Approximate values from a learned model for real and hypothetical materials.

| compound | symmetry | method | plasma frequency [eV] |
|---|---|---|---|
| V2PCo | P4/mmm | ML-r2SCAN meta-GGA | 3.88 |
| YAgAuAl | F-43m | ML-r2SCAN meta-GGA | 5.30 |
| BaAgCo | P21/c | ML-r2SCAN meta-GGA | 1.74 |
| Sc12GeIrRu2Rh2 | P1 | ML-r2SCAN meta-GGA | 1.52 |
| Zr6Ti3Al7NiAs2 | Pmm2 | ML-r2SCAN meta-GGA | 2.10 |
| YMn4P2 | P1 | ML-r2SCAN meta-GGA | 1.10 |
| Pd4Pt2Au | C2/m | ML-r2SCAN meta-GGA | 4.62 |
| ScPtIn | P-62m | ML-r2SCAN meta-GGA | 3.64 |
| Sc6AgSn2Te5 | P31m | ML-r2SCAN meta-GGA | 2.10 |
| Y2FePt3Ge4 | P2/c | ML-r2SCAN meta-GGA | 2.68 |
| Hf2FeAu | P4/mmm | ML-r2SCAN meta-GGA | 4.44 |
| Zn2Ge3Y4 | C2/m | ML-r2SCAN meta-GGA | 2.54 |
| B6Sn2CN | Fm-3m | ML-r2SCAN meta-GGA | 6.34 |
| YMg4Ga8 | I4/mmm | ML-r2SCAN meta-GGA | 5.80 |
| Y2Pt6B | Fm-3m | ML-r2SCAN meta-GGA | 3.71 |
| Ba2MgAl7 | P-4m2 | ML-r2SCAN+rVV10 | 3.30 |
| Co6GaGe | Fm-3m | ML-r2SCAN meta-GGA | 5.26 |
| Li2YTa2O7 | I4/mmm | ML-r2SCAN meta-GGA | 2.72 |
| NbNi6Be | Pm-3m | ML-r2SCAN meta-GGA | 2.77 |
| NiPdGa | Pnma | ML-r2SCAN meta-GGA | 4.30 |
| Ca2LaIn3Cu3 | P-62m | ML-r2SCAN meta-GGA | 3.60 |
| KNaTc2O6 | P4/mmm | ML-r2SCAN meta-GGA | 4.17 |
| V4InSnSbC | P2/m | ML-r2SCAN meta-GGA | 2.16 |
| Ga2Nb2In | C2/m | ML-r2SCAN meta-GGA | 2.93 |